Estimated by a model fitted to DFT

Calculations on Fm-3m Cs<sub>2</sub>ZrCl<sub>6</sub>(100) with a Fm-3m ScS(100) overlayer with ML-r2SCAN+rVV10 (remark: this method failed a lab check: work of separation) yield a work of separation of 0.2 J/m².
With ML-r2SCAN+rVV10, we obtain for F-43m GaSb(100) with a P4<sub>2</sub>/mnm RuO<sub>2</sub>(110) overlayer (remark: this method failed a lab check: work of separation) a work of separation of 1.69 J/m².
Calculations on Fm-3m Mg<sub>2</sub>Si(110) with a R-3m PtCoO<sub>2</sub>(01-12) overlayer with ML-r2SCAN+rVV10 (remark: this method failed a lab check: work of separation) yield a work of separation of 2.29 J/m².
With ML-r2SCAN+rVV10, we obtain for Fm-3m ScS(100) with a Pm-3n V<sub>3</sub>Si(110) overlayer a work of separation of 2.2 J/m².
With ML-r2SCAN+rVV10, we obtain for Cmc2<sub>1</sub> K<sub>2</sub>S<sub>3</sub>(110) with a R-3m Bi<sub>2</sub>Se<sub>3</sub>(0001) overlayer a work of separation of 0.23 J/m².
Calculations on Im-3m Cs(110) on Pm-3m TbMg(100) with ML-r2SCAN+rVV10 yield a work of separation of 0.56 J/m².
Calculations on I4/mcm Ta<sub>2</sub>Si(101) with a P6/mmm TiB<sub>2</sub>(10-12) overlayer with ML-r2SCAN+rVV10 yield a work of separation of 4.24 J/m².
With ML-r2SCAN+rVV10, we obtain for the TiN(001)–Sc<sub>2</sub>Si<sub>2</sub>O<sub>7</sub>(110) interface (remark: this method failed a lab check: a work of adhesion's change between two substrates) a work of separation of 0.94 J/m².
Calculations on P63/mcm Zr5Ge3(0001) on P-3m1 NiTe2(0001) with ML-r2SCAN+rVV10 yield a work of separation of 2.5 J/m².
With ML-r2SCAN+rVV10, we obtain for Pm-3m PrHg(110) with a R-3c LaCuO<sub>3</sub>(10-14) overlayer a work of separation of 4.51 J/m².
Calculations on Fm-3m K<sub>2</sub>Se(111) with a R-3 Te<sub>4</sub>O<sub>9</sub>(0001) overlayer with ML-r2SCAN+rVV10 yield a work of separation of 0.68 J/m².
Calculations on P63/mmc Mg(10-10) on R-3 ZnSnF6(01-12) with ML-r2SCAN+rVV10 (remark: this method failed a lab check: work of separation) yield a work of separation of 3.47 J/m².